Estimates for ideal, clean interfaces

Nb₃B₂(110) (P4/mbm)/V₂C(010) (Pbcn); ML-r2SCAN+rVV10; work of interfacial separation: 4.76 J/m^2
WC(112̄0) (P6̄m2)/MnPt(110) (P4/mmm); ML-r2SCAN+rVV10; work of interfacial separation: 3.79 J/m^2
Ni(100) (Fm3̄m)/Zr₂InN(101̄0) (P6₃/mmc); ML-r2SCAN+rVV10; work of interfacial separation: 2.64 J/m^2
P63/mmc Zn(10-10) on P42/mnm IrO2(101); ML-r2SCAN+rVV10; work of interfacial separation: 2.19 J/m^2
TaC(100) (Fm3̄m)/Cs(100) (Im3̄m); ML-r2SCAN+rVV10; work of interfacial separation: 0.63 J/m^2
Cu₃Al(021) (Pmmn)/RuP₂(010) (Pnnm); ML-r2SCAN+rVV10 (remark: this method failed a lab check: work of separation); work of interfacial separation: 2.43 J/m^2
film of Pd(111) on Si₃N₄(0001) (β-silicon nitride type); ML-r2SCAN+rVV10 (remark: this method failed its lab check); work of separation (WoS): 2.28 J/m^2
MnPt(110) (P4/mmm)/TiGa₃(001) (I4/mmm); ML-r2SCAN+rVV10; work of interfacial separation: 3.62 J/m^2
film of Rh(001) on B-terminated aluminium diboride-structured YB₂(0001); ML-r2SCAN+rVV10 (remark: this method has passed no lab check, and failed one on pairs that react); work of separation (WoS): 6.26 J/m^2
TaB(010) (Cmcm)/RuSi(110) (P2₁3); ML-r2SCAN+rVV10 (remark: this method failed a lab check: work of separation); work of interfacial separation: 5.11 J/m^2
WS₂(0001) (P6₃/mmc)/Li₂Se(111) (Fm3̄m); ML-r2SCAN+rVV10; work of interfacial separation: 0.27 J/m^2
ScF₃(110) (Pm3̄m)/ZnAl₂S₄(110) (Fd3̄m); ML-r2SCAN+rVV10; work of interfacial separation: 0.74 J/m^2
Ir(100) (Fm3̄m)/Na₂HgO₂(001) (I4/mmm); ML-r2SCAN+rVV10 (remark: this method failed a lab check: work of separation); work of interfacial separation: 0.64 J/m^2
P4/mmm NbRu(101) on P63/mmc Ti(10-11); ML-r2SCAN+rVV10; work of interfacial separation: 4.63 J/m^2
Pm-3n V3Si(110) on I4/mcm Nb5Ge3(211); ML-r2SCAN+rVV10; work of interfacial separation: 4.38 J/m^2
W₂C(111) (Pbcn)/TiTc(100) (Pm3̄m); ML-r2SCAN+rVV10; work of interfacial separation: 6.03 J/m^2